Calculated results with some random noise added

approximate HSE06 run on HfZrO4 in Pc, Y occupying one Zr site paired with W substituting for Hf at nearest-neighbour distance, an ordered alloy finished: binding energy (positive if they attract) (W_Hf(-2) + Y_Zr(-1) → W_Hf–Y_Zr(-3)) = -0.46 eV
approximate HSE06 run on silicon, In substituting for Si next to the Ni interstitial finished: fixed-charge binding energy (q = -1) = -0.26 eV